Values estimated by a neural network for known or invented materials (not first-principles results).

Calculations on a (100) slab of Ta₂Ga₅ (space group P4/mbm) with ML-r²SCAN yield a surface energy γ of 1.46 J m⁻².